{"compound": "amorphous copper-iron-strontium-boron (43 at.% Cu, 34 at.% Fe, 9 at.% Sr and 14 at.% B)", "method": "ML-r2SCAN", "remark": "a learned potential made the glass", "mass density ρm [g cm⁻³]": 6.85}
{"compound": "amorphous gallium-germanium-tellurium (13 at.% Ga, 16 at.% Ge and 71 at.% Te)", "method": "ML-r²SCAN+rVV10", "remark": "a learned potential made the glass", "mass density ρm [g cm⁻³]": 5.41}
{"compound": "amorphous Nb51Ti31Ta18 oxide", "method": "ML-r²SCAN+rVV10", "remark": "a learned potential made the glass", "mass density ρm [g cm⁻³]": 4.84}
{"compound": "amorphous Hf23La14.1O54.8N8.2", "method": "ML-r²SCAN+rVV10", "remark": "a learned potential made the glass", "mass density ρm [g cm⁻³]": 8.16}
{"compound": "amorphous yttrium-antimony-selenium (12 at.% Y, 43 at.% Sb and 45 at.% Se)", "method": "ML-r²SCAN+rVV10", "remark": "a learned potential made the glass", "mass density ρm [g cm⁻³]": 5.44}
{"compound": "amorphous Al53Ni47 oxide", "method": "ML-r²SCAN+rVV10", "remark": "a learned potential made the glass", "mass density ρm [g cm⁻³]": 4.06}
{"compound": "amorphous niobium-germanium-sulfur (35 at.% Nb, 14 at.% Ge and 51 at.% S)", "method": "ML-r²SCAN+rVV10", "remark": "a learned potential made the glass", "mass density ρm [g cm⁻³]": 4.75}
{"compound": "amorphous Ge43B7Sb8S42", "method": "ML-r²SCAN+rVV10", "remark": "a learned potential made the glass", "mass density ρm [g cm⁻³]": 3.83}